README: all listed values are machine-learned estimates of what the stated method would give and should not be cited as calculations or measurements. Some random noise has been added.

Going by ML-estimated HSE06, the defect binding energy (pair and separate parts all uncharged, positive means bound) for an extra Pd atom between lattice sites and Ag on the Ti sublattice side by side in anatase TiO2 should be about 3.66 eV.
Using ML-estimated r2SCAN, we find that the relaxed film-substrate work of separation for the interface between Ni(001) and ZrO2(100) (polar orthorhombic hafnia structure) containing N at an areal density of 11.7 nm^-2 (remark: not checked against measurements) is about 0.3 J/m².
We report the ML-estimated HSE06 complex binding energy (sum of the two neutral formation energies minus that of the neutral pair) for the nearest-neighbour pair of a single F interstitial and Cr substituting for Cd in zinc-blende CdTe as about 2.3 eV.
Our ML-estimated r2SCAN+rVV10 estimate of the work of adhesion (energy per area to part the interface into relaxed surfaces, leaving the impurity where the energy is lower) for an interface holding a sheet density of 1.4e15 F atoms per cm² between Sn(100) and Al2O3(0001) (corundum structure) (remark: this method failed a lab check: a work of adhesion's change between two substrates) is 1.5 J/m².
